Estimates for ideal, clean interfaces

compound  functional  separation work [J m⁻²]
half-Heusler ZrCoBi(100)/β-ThCl$_{4}$(001) junction  estimated r²SCAN+rVV10  0.77
SnSe(100) (Pnma)/tetragonal BaTe$_{3}$(100) junction  estimated r²SCAN+rVV10  0.34